crystal & symmetry & case & functional & ionisation energy [eV] \\
\hline
SnPtSe2 (100) surface & P4_2/m & - & ML-r²SCAN & 5.25 \\
Fe3O4V & P21 & (20-1) surface & ML-r²SCAN & 3.59 \\
Zn2CaMoO6 (111) surface & Fm-3m & - & ML-r²SCAN & 6.04 \\
TlCoNbSe3 (001) surface & P2_1/m & - & ML-r²SCAN+rVV10 & 4.39 \\
SrLu2H4O2 & P-3m1 & (20-21) surface & ML-r²SCAN & 4.21 \\
WSb6O12 & R-3 & (11-20) surface & ML-r²SCAN & 5.53 \\
AgBTeSe (010) surface & Cc & - & ML-r²SCAN+rVV10 & 5.34 \\
CeCdV2S8 & I-4m2 & (001) surface & ML-r²SCAN+U & 6.44 \\
NaCrTe2 (10-11) surface & P-3m1 & - & ML-r²SCAN & 4.38 \\
TlPb2NbO6 (100) surface & I4/m & - & ML-r²SCAN & 5.98 \\
CaCdF4 (001) surface & I4_1/a & - & ML-r²SCAN+rVV10 & 8.69 \\
BaO3 (100) surface & Aea2 & - & ML-r²SCAN & 3.98 \\
GaCrSe3 (011) surface & Pnma & - & ML-r²SCAN+rVV10 & 5.61 \\
Sr8Al12O24TeSe (110) surface & P-43m & - & ML-r²SCAN & 3.73 \\
Zn3O2(CO3) & P1 & (2-10) slab & ML-r²SCAN & 6.30 \\
Mg2(FeO3)F (210) surface & Pnma & - & ML-r²SCAN & 4.89 \\